formula	theory	density [g/cm³]
amorphous As66Al30Sc4 oxide	an ML model of a learned potential	3.3
amorphous Si<sub>0.92</sub>Y<sub>0.08</sub>O<sub>1.04</sub>N<sub>0.61</sub>	an ML model of a learned potential	2.8